Estimates for ideal, clean interfaces

At the ML-predicted r2SCAN+rVV10 level, the Fe2P-type Pd₂Si(112̄1)/CsCl-type YbPd(111) interface shows a work of separation of 2.78 J/m².